Machine-learning estimates, not calculations

ML-estimated HSE06 gives the nearest-neighbour pair of Ta substituting for Zn and a single N atom replacing O in crystalline InGaZnO4, with Ga and Zn ordered in rows a charge-conserving binding energy for N_O(-1) + Ta_Zn(+2) → N_O–Ta_Zn(+1) of 1.26 eV.